ML-DFT (r2SCAN) gives melt-quenched amorphous (HfO2)0.779(Al2O3)0.163(ZrO2)0.058 (remark: a learned potential made the glass) an ε_s of 16.8.

ML-r²SCAN+rVV10 gives 1L SnSe in contact with WSi2(110) an ideal work of separation (unrelaxed) of 1.54 J/m2.

ML-DFT (r2SCAN) gives CaCoNb2N4 in Cmcm, #63 an intrinsic resistivity at 300 K of 125 uOhm cm.

ML-DFT (r2SCAN) predicts that Zn8Ca7CuTi16O48(110) surface in I4mm, #107 has a surface energy σ of 1.19 J/m2.